Pr$_5$Ge$_3$N (P6$_3$/mcm) by ML-DFT (r2SCAN) => λ$_{dip}$ (reflectance) 618 nm